Formula & Symmetry & System & Theory & Remark & Result \\
\hline
CaVO3F & Pcca & - & ML-HSE06 & - & estimated band gap 4.41 eV \\
W$_2$TaC$_3$ & P6$_3$/mmc, No. 194 & (0001) surface & ML-RPBE & - & adsorption energy of N by RPBE -1.28 eV \\
interface of SrSn$_{0.5}$Ti$_{0.5}$O$_3$ with Ba$_{0.5}$Pb$_{0.5}$TiO$_3$, strained to AgNbO$_3$ (001) & - & - & an ML model of a dielectric-dependent hybrid with spin–orbit coupling & this method failed a lab check & hole barrier from the first layer into the second -1.34 eV \\
RuTeS & P$\bar{3}$m1, No. 164 & - & ML-r2SCAN+rVV10 & - & mean lattice thermal conductivity with one isotope of each element at 300 K by the Boltzmann equation in r2SCAN 21.5 W/(m K) \\